Estimates, from a fitted model

ML-estimated melting temperature [K]
Lu2Ge2S7: 1400
Y4H3Br6Cl3: 876
Rb5Li2LaEu3H16: 843
K3Cd2I7Cl2: 614
TbPrB4O9: 1606
TbBiO3: 1698
TaSeCl3: 670
ZnBr (Cmc21): 606
Ir4Co: 2163
Pr2SnBr7Cl: 793
F2C (I4/mmm): 161
HgICl: 518
RhTe3: 1278
Rb3BiCl6: 818
KLi2Sb: 1066
Nb5Al4: 2047